Machine-learning estimates, not calculations

Q: What does ML-predicted r²SCAN+rVV10 give for Fm-3m GeTe(100) on I-42d MgSiAs2(101)?
A: The work per unit area to separate the interface into two free surfaces is 0.8 J/m^2.

Task: estimate the ML-predicted r²SCAN+rVV10 result for F-43m CdS(100) grown on P4/nmm AgLaOS(102).
Answer: work per unit area to separate the interface into two free surfaces 0.95 J/m^2

Task: estimate the ML-predicted r²SCAN+rVV10 result for Pnma GdScO3(110) on I41/amd BaCu2O2(100).
Answer: work per unit area to separate the interface into two free surfaces 1.52 J/m^2

Task: estimate the ML-predicted r²SCAN+rVV10 result for I4₁/amd YSi₂(001) grown on Pm-3m PaIr₃(110).
Answer: work per unit area to separate the interface into two free surfaces 4.77 J/m^2

Q: What does ML-predicted r²SCAN+rVV10 give for Fddd TiGe₂(001) grown on Fm-3m Cu(111)?
A: The work per unit area to separate the interface into two free surfaces is 2.92 J/m^2.

Task: estimate the ML-predicted r²SCAN+rVV10 result for Im-3m Nb(110) on P21/m ZrTe3(001).
Answer: work per unit area to separate the interface into two free surfaces 2.02 J/m^2

Q: What does ML-predicted r²SCAN+rVV10 give for Rh(001)/NaCl(001) (remark: this method failed a lab check: a work of adhesion's change between two substrates)?
A: The reversible work per unit area to separate the interface into two free surfaces is 0.6 J/m^2.

Q: What does ML-predicted r²SCAN+rVV10 give for I4/mcm Fe₂B(001) grown on Fm-3m NdSb(100)?
A: The work per unit area to separate the interface into two free surfaces is 2.47 J/m^2.